Machine-learning estimates, not calculations

monoclinic HfO2 [P2_1/c], Se_O-O_i complex
functional: ML-hybrid DFT (HSE06)
remark: shallow levels aren't counted
(2+/0) transition level above the valence band: 2.4 eV

diamond cubic Si, Au_Si-Cl_i complex
functional: ML-estimated hybrid DFT (HSE06)
complex binding energy (Au_Si⁻ + Cl_i⁺ -> (Au_Si-Cl_i)⁰, isolated defects minus complex): 1.25 eV

alpha-quartz SiO2 [P3_221], Sn_Si-Va_Si complex
functional: ML-hybrid DFT (HSE06)
complex binding energy (Sn_Si⁰ + Va_Si²⁻ -> (Sn_Si-Va_Si)²⁻, isolated defects minus complex): 1.91 eV

sapphire (Al2O3), Fe_Al-O_i complex
functional: ML-hybrid DFT (HSE06)
remark: shallow levels aren't counted
(2+/+) double donor level above the valence band: 0.51 eV

quartz-type GeO2, Sc_Ge-Va_Ge complex
functional: ML-hybrid DFT (HSE06)
complex binding energy (Sc_Ge⁻ + Va_Ge²⁻ -> (Sc_Ge-Va_Ge)³⁻, isolated defects minus complex): 0.05 eV

zinc-blende ZnSe [F-43m], Ga on Zn's site next to Nb on Zn's site
functional: ML-predicted hybrid DFT (HSE06)
complex binding energy (neutral pair from neutral constituents, isolated defects minus complex): 0.56 eV

monoclinic Ga2O3, Al_Ga-Fe_Ga complex
functional: estimated hybrid DFT (HSE06)
complex binding energy (Al_Ga⁰ + Fe_Ga⁰ -> (Al_Ga-Fe_Ga)⁰, isolated defects minus complex): 0 eV

rock-salt TiC, vacancy-assisted diffusion of substitutional Ag on C sites
functional: surrogate DFT (r2SCAN)
migration barrier: 4.69 eV

wurtzite GaN, C_Ga-Li_i complex
functional: estimated hybrid DFT (HSE06)
complex binding energy (neutral pair from neutral constituents, isolated defects minus complex): 0.95 eV

bixbyite Sc2O3, migration of the F interstitial, +1 charge state
functional: surrogate DFT (r2SCAN)
migration barrier: 2.27 eV

ordered Hf0.5Zr0.5O2 [Pc], Lu_Hf-Re_Hf complex, ordered alloy structure
functional: estimated hybrid DFT (HSE06)
complex binding energy (Fermi level at the host's own trapped hole's level, isolated defects minus complex): 0.15 eV

rutile TiO2 [P42/mnm], Si on Ti's site next to a vacancy of O
functional: ML-predicted hybrid DFT (HSE06)
complex binding energy (Fermi energy at mid-gap, isolated defects minus complex): 0.26 eV

zinc-blende AlAs, migration of the Ni interstitial, +1 charge state
functional: ML-DFT (r2SCAN)
migration barrier: 0.32 eV

wurtzite ZnO [P63mc], Na on Zn's site next to interstitial Mn
functional: surrogate hybrid DFT (HSE06)
remark: shallow levels aren't counted
(2+/+) double donor level above the valence band: 1.21 eV

zinc-blende GaP [F-43m], vacancy of P next to interstitial Na
functional: ML-predicted hybrid DFT (HSE06)
complex binding energy (neutral pair from neutral constituents, isolated defects minus complex): 2.12 eV

β-Si3N4, P_Si-Fe_i complex
functional: ML-predicted hybrid DFT (HSE06)
complex binding energy (P_Si⁰ + Fe_i⁰ -> (P_Si-Fe_i)⁰, isolated defects minus complex): 1.93 eV